| compound | functional | remark | electron barrier height [eV] |
|---|---|---|---|
| GaN covered by a-Y0.9La0.1S1.29N0.14 | ML-r²SCAN with hybrid band edges | a learned potential made the glass; this method failed a lab check | 0.9 |
| GaN covered by a-Sc0.9Mg0.1O1.24N0.14 | ML-r²SCAN with hybrid band edges | a learned potential made the glass; this method failed a lab check | 1.5 |
| amorphous Al0.7Ti0.3O1.2N0.3 on GaN | ML-r²SCAN with hybrid band edges | a learned potential made the glass; this method failed a lab check | 1.3 |
| 4H-SiC covered by a-Sr0.7Zr0.3O1.3 | ML-r²SCAN with hybrid band edges | a learned potential made the glass; this method failed a lab check | -0.2 |
| 4H-SiC covered by a-Dy2O3 | ML-r²SCAN with hybrid band edges | a learned potential made the glass; this method failed a lab check; 4f levels left out | -0.3 |
| InP covered by a-NbTaO5 | ML-r²SCAN with hybrid band edges | a learned potential made the glass; this method failed a lab check | 1.4 |
| amorphous Al0.8Si0.2O1.37N0.15 on 4H-SiC | ML-r²SCAN with hybrid band edges | a learned potential made the glass; this method failed a lab check | 1.2 |
| amorphous Y0.8Mg0.2O1.4 on InSb | ML-r²SCAN with hybrid band edges | a learned potential made the glass; this method failed a lab check | 3.0 |
| GaN covered by a-Hf0.9Zn0.1O1.38Ca0.35 | ML-r²SCAN with hybrid band edges | a learned potential made the glass; this method failed a lab check | 1.4 |
| Ge covered by a-Ca0.6Zr0.4O1.02N0.25 | ML-r²SCAN with hybrid band edges | a learned potential made the glass; this method failed a lab check | 2.0 |
| amorphous Hf0.9P0.1O2.05 on GaN | ML-r²SCAN with hybrid band edges | a learned potential made the glass; this method failed a lab check | 2.2 |
| monolayer MoS2 covered by a-BaTiO3 | ML-r²SCAN with hybrid band edges | a learned potential made the glass; this method failed a lab check | 3.3 |